Estimates only: a machine-learned model predicted what each named method would give, and no value below is a calculation or measurement. Some random noise has been added.

For Ir(001) bonded to Y₂O₃(110) with a sheet density of 1.1e15 H atoms per cm² in between (remark: this method failed a lab check: a work of adhesion's change between two substrates), ML-estimated r2SCAN+rVV10 gives the relaxed separation energy per unit area as about 1.1 J/m².
For a Pt–Sb defect pair (Pt_Hf–Sb_O) in tetragonal Hf1 O4 Si1 (#141), ML-estimated HSE gives the pairing energy (positive if bound) for neutral pair from neutral constituents as 5.3 eV.
Our ML-estimated r2SCAN+rVV10 estimate of the separation energy per unit area (after relaxation, impurity kept on the side that minimizes the energy) for the Fe(110)/HfC(001) junction incorporating B at a dose of 8.0e14 cm^-2 (remark: this method has passed no lab check, and failed one on pairs that react) is 3.1 J/m².
If you need the E_b (neutral pair from neutral constituents, energy released on pairing) for the Agᵢ–F_{O} center in ZnO, ML-estimated HSE gives about 0.6 eV.
